Surrogate-model predictions

Ge, I–O complex (I(Ge)–O(i)) / surrogate DFT-HSE06 / binding energy Eb ((I(Ge)-O(i)) (q = +1) formed from I(Ge) (q = +1) + O(i) (q = 0), > 0 is attractive) 0.28 eV
monoclinic ZrO2, Fe(i) migration, +1 charge state / ML-predicted DFT-r2SCAN / migration barrier 2.72 eV
zinc-blende GaP (F-43m), Ga on P's site next to interstitial Na / surrogate DFT-HSE06 / binding energy Eb ((Ga(P)-Na(i)) (q = +1) formed from Ga(P) (q = 0) + Na(i) (q = +1), > 0 is attractive) 0.27 eV
hexagonal La2O3 (P-3m1), I on O's site next to Te on O's site / surrogate DFT-HSE06 / binding energy Eb ((I(O)-Te(O)) (q = +3) formed from I(O) (q = +1) + Te(O) (q = +2), > 0 is attractive) 0.68 eV
monoclinic Ga2O3, C–Ge complex (C(Ga)–Ge(Ga)) / estimated DFT-HSE06 / binding energy Eb ((C(Ga)-Ge(Ga)) (q = +2) formed from C(Ga) (q = +1) + Ge(Ga) (q = +1), > 0 is attractive) -0.04 eV
zinc-blende SiGe (F-43m), O on Ge's site next to Pd on Ge's site, an ordered alloy / estimated DFT-HSE06 / binding energy Eb ((O(Ge)-Pd(Ge)) (q = -1) formed from O(Ge) (q = 0) + Pd(Ge) (q = -1), > 0 is attractive) 0.82 eV
AlN, Mo–O complex (Mo(Al)–O(N)) / surrogate DFT-HSE06 / binding energy Eb ((Mo(Al)-O(N)) (q = -2) formed from Mo(Al) (q = -1) + O(N) (q = -1), > 0 is attractive) 1.77 eV
InGaZnO4 (#10), Ge–vacancy complex (Ge(In)–Va(In)), ordered alloy phase / surrogate DFT-HSE06 / binding energy Eb ((Ge(In)-Va(In)) (q = +1) formed from Ge(In) (q = +1) + Va(In) (q = 0), > 0 is attractive) 0.47 eV
beta-Si3N4 (#176), B–Sb complex (B(Si)–Sb(Si)) / ML-predicted DFT-HSE06 / binding energy Eb ((B(Si)-Sb(Si)) (q = 0) formed from B(Si) (q = -1) + Sb(Si) (q = +1), > 0 is attractive) 0.87 eV
wurtzite GaN (P63mc), Al on Ga's site next to interstitial Cu / estimated DFT-HSE06 (remark: shallow levels aren't counted) / (+2/+1) charge transition level above the VBM 0.58 eV
alpha-quartz SiO2, vacancy–Fe complex (Va(Si)–Fe(i)) / ML-estimated DFT-HSE06 / binding energy Eb ((Va(Si)-Fe(i)) (q = -2) formed from Va(Si) (q = -2) + Fe(i) (q = 0), > 0 is attractive) 5.28 eV
Si, Cr–Ge complex (Cr(Si)–Ge(Si)) / estimated DFT-HSE06 / binding energy Eb ((Cr(Si)-Ge(Si)) (q = 0) formed from Cr(Si) (q = 0) + Ge(Si) (q = 0), > 0 is attractive) 0.06 eV
4H-SiC, Ta–vacancy complex (Ta(C)–Va(Si)) / surrogate DFT-HSE06 / binding energy Eb (neutral defects, > 0 is attractive) 6.08 eV
cubic CaF2, Li–O complex (Li(Ca)–O(F)) / ML-estimated DFT-HSE06 / binding energy Eb ((Li(Ca)-O(F)) (q = -2) formed from Li(Ca) (q = -1) + O(F) (q = -1), > 0 is attractive) -0.33 eV
InP, S–Y complex (S(P)–Y(In)) / estimated DFT-HSE06 / binding energy Eb (EF at the CBM, > 0 is attractive) 0.15 eV
c-BN, La–O complex (La(B)–O(i)) / ML-DFT-HSE06 / binding energy Eb (neutral defects, > 0 is attractive) 0.93 eV
In2O3 (Ia-3), B migration by the interstitial mechanism, bixbyite, charge +1 / surrogate DFT-r2SCAN / migration barrier 1.5 eV
ZnO, Ge–O complex (Ge(Zn)–O(Zn)) / ML-DFT-HSE06 / binding energy Eb ((Ge(Zn)-O(Zn)) (q = +1) formed from Ge(Zn) (q = +2) + O(Zn) (q = -1), > 0 is attractive) 1.71 eV
cubic diamond (C), Y–Ni complex (Y(C)–Ni(i)) / ML-estimated DFT-HSE06 / binding energy Eb (neutral defects, > 0 is attractive) 2.98 eV
sapphire (Al2O3), Li–N complex (Li(Al)–N(i)) / ML-predicted DFT-HSE06 / binding energy Eb ((Li(Al)-N(i)) (q = -1) formed from Li(Al) (q = -2) + N(i) (q = +1), > 0 is attractive) 1.73 eV
monoclinic HfO2, Ti–Ni complex (Ti(Hf)–Ni(i)) / ML-estimated DFT-HSE06 / binding energy Eb ((Ti(Hf)-Ni(i)) (q = -2) formed from Ti(Hf) (q = -2) + Ni(i) (q = 0), > 0 is attractive) 0.66 eV
bixbyite Sc2O3, Zn–F complex (Zn(Sc)–F(i)) / ML-estimated DFT-HSE06 / binding energy Eb ((Zn(Sc)-F(i)) (q = -2) formed from Zn(Sc) (q = -1) + F(i) (q = -1), > 0 is attractive) -0.01 eV
anatase TiO2, P(i) migration, +3 charge state / surrogate DFT-HSE06 / migration barrier 1.7 eV
GaAs, Be–Ta complex (Be(Ga)–Ta(Ga)) / ML-DFT-HSE06 (remark: shallow levels aren't counted) / (0/-1) charge transition level above the VBM 1.19 eV
2H-MoS2 (#194), Ga–Ni complex (Ga(Mo)–Ni(Mo)) / estimated DFT-HSE06 (remark: shallow levels aren't counted) / (-1/-2) charge transition level above the VBM 0.53 eV
zinc blende ZnS, Hf(i) migration, +4 charge state / ML-predicted DFT-r2SCAN / migration barrier 1.63 eV
orthorhombic YF3, Cd(i) migration, neutral / ML-predicted DFT-HSE06 / migration barrier 0.56 eV
α-quartz GeO2 (#152), Cl–W complex (Cl(O)–W(Ge)) / surrogate DFT-HSE06 / binding energy Eb (neutral defects, > 0 is attractive) 0.65 eV
MgO, As–As complex (As(Mg)–As(Mg)) / ML-DFT-HSE06 (remark: shallow levels aren't counted) / (+3/+2) charge transition level above the VBM 2.02 eV
HfZrO4 (Pc), Ta migration by the interstitial mechanism, ordered ferroelectric, charge +3 / ML-estimated DFT-r2SCAN / migration barrier 2.18 eV
orthorhombic Si2N2O, As(i) migration, +3 charge state / ML-estimated DFT-r2SCAN / migration barrier 0.94 eV